Estimated by a model fitted to DFT

ML-predicted HSE06 run on 3C-SiC, Ge on Si's site next to a vacancy of C (remark: shallow levels aren't counted) finished: +1/0 level relative to the VBM = 1.85 eV
ML-predicted HSE06 run on 2H-MoS2, substitutional C on the Mo sublattice next to interstitial Ni (remark: shallow levels aren't counted) finished: location of ε(0/-1) above the valence band edge = 0.73 eV
surrogate HSE06 run on θ-Al2O3, single O vacancy adjacent to one Sn atom in place of a host Al atom finished: binding energy evaluated at the valence band's top = -1.08 eV
ML-estimated HSE06 run on cubic BN, nearest-neighbour pair of Ge substituting for B and the N vacancy finished: pair binding energy for a Fermi level at the valence band's top = 0.13 eV
ML-predicted HSE06 run on m-HfO2, substitutional sodium on the hafnium sublattice beside boron on the hafnium site finished: energy released by the reaction B_Hf(-1) + Na_Hf(-1) → B_Hf–Na_Hf(-2) = 1.38 eV
estimated HSE06 run on fluorite CaF2, Na at an interstitial site and interstitial Co on neighbouring sites (remark: shallow levels aren't counted) finished: thermodynamic +2/+1 level above the valence band = 6.54 eV
ML-estimated r2SCAN run on CdTe [F-43m], interstitial Ge atom carrying total charge +4, zinc-blende finished: rate-limiting migration barrier = 1.37 eV
ML-estimated HSE06 run on diamond cubic Si [Fd-3m], P_Si-C_i pair finished: complex binding energy, P_Si(+1) + C_i(-1) + e⁻ → P_Si–C_i(-1) = 1.11 eV